Learned estimates of DFT results for known or invented materials (not calculations):

According to ML-r2SCAN+rVV10, a two-layer SiTe2 slab (remark: this method failed a lab check) has a work of separation W_sep of 0.296 J/m².